Sn2B2S7 (C2/m); ML-r2SCAN; magnetic moment per atom: 0.000 Bohr magnetons per atom
bismuth gadolinium oxide BiGdO4 (I41md); ML-r²SCAN+U+rVV10; magnetic moment per atom: 0.000 Bohr magnetons per atom
Be2ZnNi8Pt4 (P4mm); ML-r2SCAN; magnetic moment per atom: 0.354 Bohr magnetons per atom
KY3O4 (Pm-3m); ML-r2SCAN; magnetic moment per atom: 0.000 Bohr magnetons per atom
YLiC6Te2 (P21/m); ML-r2SCAN; magnetic moment per atom: 0.000 Bohr magnetons per atom
CuAuSc2S4 (Pmc21); ML-r2SCAN; magnetic moment per atom: 0.000 Bohr magnetons per atom
Ni3GaB (P63/mmc); ML-r2SCAN; magnetic moment per atom: 0.000 Bohr magnetons per atom
copper iron aluminum oxide Cu2Fe3AlO8 (P2221); ML-r2SCAN; magnetic moment per atom: 0.001 Bohr magnetons per atom
Co12Ir23Ti13 intermetallic (P3m1); ML-r2SCAN; magnetic moment per atom: 0.013 Bohr magnetons per atom
IrIF6 (C2/c); ML-r²SCAN+rVV10; magnetic moment per atom: 0.000 Bohr magnetons per atom
aluminum manganese oxide AlMnO3 (P21); ML-r2SCAN; magnetic moment per atom: 0.008 Bohr magnetons per atom
ScSbP4 (P21/m); ML-r²SCAN+rVV10; magnetic moment per atom: 0.000 Bohr magnetons per atom
sodium potassium tantalum oxide NaK7Ta8O24 (R3); ML-r2SCAN; magnetic moment per atom: 0.000 Bohr magnetons per atom
MnB2F8 (Pnma); ML-r²SCAN+U; magnetic moment per atom: 0.006 Bohr magnetons per atom
cesium potassium gold selenide CsKAu2Se2 (P-1); ML-r2SCAN; magnetic moment per atom: 0.000 Bohr magnetons per atom
Nb5Re4Al intermetallic (P4/mmm); ML-r2SCAN; magnetic moment per atom: 0.000 Bohr magnetons per atom